Machine-learning estimates, not calculations

| crystal | method | remark | ideal work of separation [J/m²] |
|---|---|---|---|
| RhTe(10-11) (P6₃/mmc) on top of Fe₃Si(110) (Fm-3m) | estimated r²SCAN+rVV10 | - | 2.93 |
| I4/mcm Fe2B(001) on P-3m1 Pd3P2S8(0001) | estimated r²SCAN+rVV10 | this method failed a lab check: work of separation | 1.05 |
| Na₂S(111) (Fm-3m) on top of Te₂O₅(001) (P2₁) | estimated r²SCAN+rVV10 | - | 0.51 |
| V(110) on YF3(010) (β-YF3 structure) | estimated r²SCAN+rVV10 | this method failed a lab check: a work of adhesion's change between two substrates | 0.76 |